Properties predicted by machine learning (not simulated directly):

ML-r²SCAN run on MoO2(SeO3) (P21/m) finished: optical permittivity ε_opt = 4.4
an ML model of an optimally tuned hybrid with spin-orbit coupling run on Rb2LiNbS4 (P21) finished: estimated energy band gap = 4.2 eV